Estimated by a model fitted to DFT

1. LaH2(110)/Ta3Al2C(110) junction: surrogate r²SCAN+rVV10 separation work 1.97 J/m2